1. CoZn8 [I4/mmm], (100) surface: ML-DFT (r2SCAN) directionally averaged tensile surface stress 2.25 N/m
2. Sc3ZnO [Pm-3m], (111) surface: ML-DFT (r2SCAN) directionally averaged tensile surface stress 0.52 N/m
3. Ti4Ta4W3 [C2/m], (201)-oriented surface: ML-DFT (r2SCAN) directionally averaged tensile surface stress 2.54 N/m
4. C6H8MgI2N4 [Pc], (011)-oriented surface: ML-r²SCAN+rVV10 directionally averaged tensile surface stress 0.01 N/m
5. Sc2Ni3Pt3 [Pmmm], (112)-oriented surface: ML-DFT (r2SCAN) directionally averaged tensile surface stress 1.87 N/m
6. ZrW [Fd-3m], (100)-oriented surface: ML-DFT (r2SCAN) directionally averaged tensile surface stress 2.19 N/m
7. Zr2O2Te [I4/mmm], (101)-oriented surface: ML-DFT (r2SCAN) directionally averaged tensile surface stress 0.99 N/m
8. NiAg2Ge [P4/mmm], (001)-oriented surface: ML-DFT (r2SCAN) directionally averaged tensile surface stress 1.02 N/m
9. Ba3NbO6 [C2/m], (111)-oriented surface: ML-DFT (r2SCAN) directionally averaged tensile surface stress 0.20 N/m
10. Sb (elemental antimony) [I4/mmm], (100)-oriented surface: ML-DFT (r2SCAN) directionally averaged tensile surface stress 0.30 N/m
11. La2AgBr8 [C2/m], (010) surface: ML-DFT (r2SCAN) directionally averaged tensile surface stress 0.17 N/m
12. Ti16Fe8Co3Mo [P4/mmm], (112)-oriented surface: ML-DFT (r2SCAN) directionally averaged tensile surface stress 1.78 N/m
13. BeZnTe2 [Pmmm], (010) surface: ML-r²SCAN+rVV10 directionally averaged tensile surface stress 0.18 N/m
14. Ba3Ta3V7Cr8 [I-4m2], (101)-oriented surface: ML-DFT (r2SCAN) directionally averaged tensile surface stress 0.60 N/m
15. SrSi2P2 [I4/mmm], (001)-oriented surface: ML-DFT (r2SCAN) directionally averaged tensile surface stress 0.47 N/m
16. Sc3Ni2Y4 [C2/m], (100)-oriented surface: ML-DFT (r2SCAN) directionally averaged tensile surface stress 0.61 N/m